cubic Rb₃BiSe₃ (P2₁3, cubic) was studied in ML-HSE06, where its birefringence equals 0.004.
Within ML-r2SCAN, tetragonal Mg₂PdSn (P4/mmm, tetragonal) is found to have a formation energy with spin-orbit coupling of -0.41 eV/atom.
monoclinic Zn₂Sb₅Hf₅ (C2/m, monoclinic) was studied in ML-r2SCAN, where its cohesive energy equals 4.39 eV/atom.
tetragonal Mn₂Ni₉As (P4/mmm, tetragonal) was studied in ML-r2SCAN (remark: probably metallic, and in good metals electrons carry most of the heat), where its minimum lattice thermal conductivity equals 1.39 W/(m K).
orthorhombic LaYRhPd (Amm2, orthorhombic) was studied in ML-r2SCAN (remark: probably metallic, and in good metals electrons carry most of the heat), where its minimum lattice thermal conductivity equals 0.509 W/(m K).
Within ML-r2SCAN, tetragonal ZrAu₄ (I4/m, tetragonal) is found to have a colour CIELAB (L*) of 78.0.
hexagonal Ti₄ZnGeN₂ (P6̄m2, hexagonal) was studied in ML-r2SCAN, where its wavelength (dip in reflectance) equals 607 nm.
Within ML-r2SCAN+SOC, triclinic Co₆H₃ClF₅P (P1̄, triclinic) is found to have a conduction spin splitting coefficient α of 0.0000 eV Å.
Within ML-r2SCAN+rVV10 with HSE06 band edges, Pnma LaAsTe(001) on P-421m BaSe3(001) is found to have a conduction offset (film less substrate) of -0.15 eV.
a-Si-Al-Nb-P-O (cation ratio Si:Al:Nb:P = 29:25:25:21) was studied in ML-r2SCAN+rVV10 (remark: a learned potential made the glass), where its mean coordination of the cations equals 4.36.
a trigonal silicon nitride (101̄0)/orthorhombic lead zirconate (011) stack was studied in ML-r2SCAN+rVV10, where its interface dipole equals 1.03 eV.
Interstitial H in RbNdMo2O8 (Pbcn) was studied in ML-HSE06 (remark: further charges may be stable; 4f levels left out), where its transition level below conduction band (+1/0) equals 1.35 eV.
Within ML-r2SCAN+rVV10, trigonal Ga₂BiTe (P3̄m1, trigonal) is found to have a density of 6.25 g/cm³.
Rb2NaLiSi2F12 (Pc) was studied in ML-r2SCAN shifted to the HSE06 gap, where its birefringence at 589 nm equals 0.0023.
cubic K₂Ca₃Al₂F₁₄ (I2₁3, cubic) (at 300 kelvin) was studied in ML-r2SCAN, where its frequency below which heat is carried (50%) equals 48.0 cm-1.
Within ML-r2SCAN, trigonal HfFeB (P3̄m1, trigonal) is found to have a colour CIELAB (L*) of 77.5.